Se$_{3}$Pb$_{2}$P (Cmc2$_{1}$, orthorhombic) / ML-r2SCAN meta-GGA / estimated electronic band gap: 0.21 eV
Lu$_{2}$CdO$_{4}$ (R$\bar{3}$m, rhombohedral), temperature: 300 / ML-r2SCAN meta-GGA / direction-averaged phonon thermal conductivity of the isotopically pure crystal at 300 K from the Boltzmann transport equation with r2SCAN: 7.2 W/mK
KSCN (Pnma) / ML-r2SCAN meta-GGA / electron effective mass m*: 1.26 m0
Ru (ruthenium) (R$\bar{3}$m, rhombohedral), Al as a dilute alloying solute / ML-r²SCAN+rVV10 / enthalpy of solution from the pure element: -0.74 eV
bilayer HfNI / ML-r²SCAN+rVV10 (remark: this method failed a lab check) / interfacial work of separation: 0.277 J/m2
NbGa$_{3}$–InGaAs$_{2}$(110) interface / ML-r²SCAN with HSE06 band edges (remark: this method failed a lab check) / Schottky barrier to the conduction band: -0.07 eV
K6V3PSO12 (R3) / ML-r²SCAN+U and HSE06 / ε$_{∞}$: 2.66
CuCsTe$_{3}$Se (P2$_{1}$2$_{1}$2$_{1}$, orthorhombic) / ML-r²SCAN+rVV10 / electron effective mass m*: 0.55 m0
(0 0 1) MoZr$_{3}$N$_{5}$ surface (P$\bar{1}$, triclinic) / ML-r2SCAN meta-GGA / workfunction: 3.28 eV
RuCs2Cl6 (C2/m), (11-1) slab, from the bulk band edges / ML-r²SCAN+rVV10 / ionization potential: 5.80 eV
Pd$_{15}$ZrY$_{4}$ (P4/mmm, tetragonal), neutral vacancy on the palladium sublattice, μ_Pd at the Pd-rich limit / ML-r2SCAN meta-GGA / formation enthalpy: 1.34 eV
LaCoSi2 (Pmmm) / ML-r2SCAN meta-GGA / bulk modulus: 111 GPa
IrLiCl$_{4}$ (Pnc2, orthorhombic) / ML-HSE06 hybrid DFT / estimated electronic band gap: 3.08 eV
PdGe2 (Cmce), neutral Pd vacancy, Pd-rich / ML-r2SCAN meta-GGA / formation enthalpy: 1.52 eV
(1 0 0) SnMg$_{2}$SrGe$_{4}$S$_{8}$ surface (P2/m, monoclinic), from the bulk band edges / ML-HSE06 hybrid DFT / ionization potential: 4.68 eV
glassy Co-Ta-Fe (18 at.% Ta and 13 at.% Fe, balance Co) / ML-r2SCAN meta-GGA (remark: a learned potential made the glass; the modulus is about 15% above a fully relaxed glass's) / tensile modulus: 169 GPa